Machine-learning estimates.

[ML-r2SCAN meta-GGA] VTa2Ga2 (P-1): predicted band gap = 0.0 eV
[ML-r2SCAN+rVV10] LaAl4Co3Au (P3): predicted band gap = 0.0 eV
[ML-r2SCAN+rVV10] Ba3SrZn2 (P4mm): predicted band gap = 0.0 eV
[ML-r2SCAN meta-GGA] Ta4Ti10Nb5Mo6 (C2/m): predicted band gap = 0.0 eV